| crystal | symmetry | case | method | remark | result |
|---|---|---|---|---|---|
| Ce3Y5Nb2PtN9 | Cmcm | (131) surface | ML-DFT (PBEsol) | - | work function φ 2.7 eV |
| melt-quenched amorphous zinc germanium tin oxide (Zn0.45Ge0.31Sn0.24O1.55) | - | - | ML-r2SCAN+rVV10 | a learned potential made the glass | formation energy -1.7 eV/atom |
| cobalt aluminide (110)–lithiophosphate-type lithium phosphate (110) interface | - | - | ML-r2SCAN+rVV10 with HSE06 band edges | - | n-type Schottky barrier height 4.6 eV |
| BaMnSi2S6 | C2/c | - | ML-r2SCAN meta-GGA | - | direction-averaged phonon thermal conductivity of the isotopically pure crystal at 300 K from the Boltzmann transport equation with r2SCAN 1.4 W m⁻¹ K⁻¹ |
| Gd2MnO5 | I4/m | (100) surface | ML-r2SCAN+rVV10 | - | VBM depth below vacuum 5.5 eV |
| TiO(NO3)2 | P21/c | - | ML-r2SCAN meta-GGA | - | bulk modulus B_0 16 GPa |
| Cd2ZnSe2S | Cmc21 | - | ML-r2SCAN and PBEsol+U | - | total (electronic + ionic) dielectric constant 10 |
| single-layer lead iodide/platinum(110) | - | - | ML-r2SCAN+rVV10 with HSE06 band edges | this method failed a lab check | n-type Schottky barrier height 0.7 eV |